Surrogate-model predictions

ML-predicted r²SCAN+rVV10 run on HfRu(111) on an indium monoselenide (0001) [P-6m2] substrate (remark: this method failed a lab check: work of separation) finished: work per unit area to separate the interface into two free surfaces = 1.84 J/m²
ML-predicted r²SCAN+rVV10 run on molybdenum digermanide (001) on a titanium aluminide (101) substrate finished: work per unit area to separate the interface into two free surfaces = 3.4 J/m²
ML-predicted r²SCAN+rVV10 run on zirconium tritelluride (10-1) on a potassium antimonide (10-10) substrate (remark: this method failed a lab check: work of separation) finished: work per unit area to separate the interface into two free surfaces = 0.63 J/m²
ML-predicted r²SCAN+rVV10 run on NbGa3(112) on a cadmium(10-11) substrate finished: work per unit area to separate the interface into two free surfaces = 1.82 J/m²
ML-predicted r²SCAN+rVV10 run on scandium niobate (110) on a beryllium selenide (110) substrate finished: work per unit area to separate the interface into two free surfaces = 1.27 J/m²
ML-predicted r²SCAN+rVV10 run on cubic cadmium selenide (100) on a cubic zinc sulfide (100) substrate finished: work per unit area to separate the interface into two free surfaces = 0.85 J/m²
ML-predicted r²SCAN+rVV10 run on P-3m1 Zr5Te6(10-11) on Cmcm VB(010) finished: work per unit area to separate the interface into two free surfaces = 2.33 J/m²
ML-predicted r²SCAN+rVV10 run on hafnium(0001) on an InGaSb2(100) [zincblende (110)] substrate (remark: this method failed a lab check: work of separation) finished: work per unit area to separate the interface into two free surfaces = 2.25 J/m²
ML-predicted r²SCAN+rVV10 run on titanium trisulfide (001) on a Ca4Bi2O(001) substrate finished: work per unit area to separate the interface into two free surfaces = 0.6 J/m²
ML-predicted r²SCAN+rVV10 run on BaAg5(0001) on an actinium(111) substrate finished: work per unit area to separate the interface into two free surfaces = 1.84 J/m²
ML-predicted r²SCAN+rVV10 run on ZrIr3(100) on a lanthanum dihydride (110) substrate finished: work per unit area to separate the interface into two free surfaces = 2.52 J/m²
ML-predicted r²SCAN+rVV10 run on FeNi3(111) on a BaAgSb(0001) substrate (remark: this method failed a lab check: work of separation) finished: work per unit area to separate the interface into two free surfaces = 0.89 J/m²
ML-predicted r²SCAN+rVV10 run on Pm-3n Nb3Te(100) on Pm-3m LaSn3(100) finished: work per unit area to separate the interface into two free surfaces = 2.6 J/m²
ML-predicted r²SCAN+rVV10 run on copper aluminum ditelluride (110) on a sodium tetrafluoroaluminate (010) substrate finished: work per unit area to separate the interface into two free surfaces = 0.16 J/m²
ML-predicted r²SCAN+rVV10 run on PtCoO2(11-20) on an AlInP2(100) [zincblende (110)] substrate (remark: this method failed a lab check: work of separation) finished: work per unit area to separate the interface into two free surfaces = 1.82 J/m²
ML-predicted r²SCAN+rVV10 run on iridium monosilicide (101) on a magnesium iodide (01-11) substrate (remark: this method failed a lab check: work of separation) finished: work per unit area to separate the interface into two free surfaces = 0.43 J/m²
ML-predicted r²SCAN+rVV10 run on titanium diselenide (0001) on a calcium magnesium nitride (0001) substrate (remark: this method failed a lab check: work of separation) finished: work per unit area to separate the interface into two free surfaces = 0.83 J/m²
ML-predicted r²SCAN+rVV10 run on Fm-3m Pd(111) on P-31m SrSb2O6(11-20) (remark: this method failed a lab check: work of separation) finished: work per unit area to separate the interface into two free surfaces = 1.44 J/m²
ML-predicted r²SCAN+rVV10 run on diplatinum silicide (100) on a silver chloride (100) substrate (remark: this method failed a lab check: work of separation) finished: work per unit area to separate the interface into two free surfaces = 1.26 J/m²
ML-predicted r²SCAN+rVV10 run on P4/mcc NbTe4(110) on Aem2 Ta3S2(010) finished: work per unit area to separate the interface into two free surfaces = 0.26 J/m²
ML-predicted r²SCAN+rVV10 run on cubic cadmium sulfide (100) on a sodium selenide (111) substrate finished: work per unit area to separate the interface into two free surfaces = 0.74 J/m²
ML-predicted r²SCAN+rVV10 run on MnIr(110) on a ScPtSb(110) substrate (remark: this method failed a lab check: work of separation) finished: work per unit area to separate the interface into two free surfaces = 3.19 J/m²
ML-predicted r²SCAN+rVV10 run on P63/mmc Ti2InN(0001) on R-3c AlF3(0001) (remark: this method failed a lab check: work of separation) finished: work per unit area to separate the interface into two free surfaces = 1.92 J/m²
ML-predicted r²SCAN+rVV10 run on YPd3(100) on a zinc selenide (110) substrate (remark: this method failed a lab check: work of separation) finished: work per unit area to separate the interface into two free surfaces = 1.5 J/m²